Within ML-r²SCAN, quasi-harmonic to first order, KBi(SO4)Cl2 (P212121) is found to have a mean linear thermal expansion at 300 K by r2SCAN of 26 10⁻⁶/K.
Within ML-r2SCAN, PtAg$_2$CuInZnMg$_2$ (F-43m) is found to have a predicted band gap of 0.0 eV.
La(001) bonded to quartz-structured SiO$_2$(0001) was studied in ML-r²SCAN+rVV10 with HSE06 band edges, where its electron barrier equals 1.0 eV.
Within ML-r2SCAN, Ga$_2$O$_3$-WO$_3$-SiO$_2$-ZnO glass (29.1 mol% SiO$_2$, 24.4 mol% ZnO and 16.3 mol% Ga$_2$O$_3$, balance WO$_3$) (remark: a learned potential made the glass) is found to have a static dielectric constant of 8.
Within ML-PBEsol, Be$_2$SrP$_2$ (P-3m1) is found to have a formation energy of -0.7 eV/atom.
Within ML-r2SCAN, VAlY$_4$Ba$_3$O$_{13}$ (R-3c) is found to have a mean electron effective mass of 9 m_e.
C$_3$H$_6$F$_3$O$_3$SSe$_2$ (P-1) was studied in ML-G₀W₀@HSE06 with spin-orbit coupling, where its predicted band gap equals 3.7 eV.
Ag2AuRhS4 (P2/m) was studied in ML-HSE06, where its formation energy equals -0.3 eV/atom.